A machine-learned model estimated all of the following values to approximate the stated functional; they are not calculations or measurements. Some random noise has been added.

For reference, the estimated HSE06 defect-pair binding energy for an extra Zn atom between lattice sites captured by an empty O lattice site in bixbyite Sc2O3 (remark: all defects neutral) is about 2.5 eV.
The estimated HSE06 number for the pair binding energy of one Cu atom in an interstitial position as a nearest neighbour of the Ru_Ge substitutional defect in germanium (remark: all defects neutral) is 1.59 eV.
The estimated r2SCAN+rVV10 prediction for the work of separation of Co(0001) bonded to Sr-ended SrHfO3(101) (orthorhombic perovskite structure) with 8.3 S atoms per square nanometre in between (remark: this method failed a lab check: a work of adhesion's change between two substrates) is 0.49 J/m2.
Note on PdGe (MnP type) on Si(111) with an interstitial Ru atom at the interface (remark: an idealized interface): segregation energy per atom (most stable interface position minus a position inside the semiconductor) with estimated r2SCAN is -2.4 eV.
